Output of a DFT surrogate for materials that may not exist (not calculations).

SeH3NH3BiO2·H2O in P2_1 was studied in ML-r2SCAN and r2SCAN+rVV10, where its high-frequency dielectric constant ε∞ equals 3.78. Sc2SeS2 in Immm was studied in ML-r2SCAN, where its high-frequency dielectric constant ε∞ equals 7.40.